# Properties predicted by machine learning for known or invented materials

film of Os(0001) on LiYF4(112) / ML-r²SCAN+rVV10 (remark: this method failed a lab check) / work of separation 0.6 J/m²
Pb(001) on SnO2-ended BaSnO3(001) (cubic perovskite structure) / ML-r²SCAN+rVV10 (remark: this method failed a lab check) / work of separation 0.9 J/m²
Sb(0001) on CaMoO4(112) (scheelite structure) / ML-r²SCAN+rVV10 (remark: this method failed a lab check) / work of separation 0.3 J/m²
film of CuAu(101) on Ti-terminated Ti2AlN(0001) / ML-r²SCAN+rVV10 (remark: this method failed a lab check) / work of separation 4.3 J/m²